ML-HSE06 with spin–orbit coupling predicts that the In0.5Ga0.5P/Cd0.5625Mg0.4375Te interface, pseudomorphic on Zn0.75Cd0.25Se(001) (remark: this method failed a lab check) has a barrier height for holes going from the first layer to the second layer of -0.49 eV. ML-r2SCAN+rVV10 with HSE06 band edges gives Fm-3m BaTe(100) on Pmn21 Te2SO7(010) a barrier height for holes going from the film to the substrate of 4.48 eV. ML-DFT-r2SCAN predicts that NiOs2Ta (space group I41/amd) has a heat of formation of -0.20 eV atom⁻¹. ML-DFT-r2SCAN gives paired Y-on-Ga and Ga-on-Y antisites in Ga2GeY5 (space group I4/mcm) (charge: 0) a site-exchange energy for two neighboring atoms of 2.58 eV.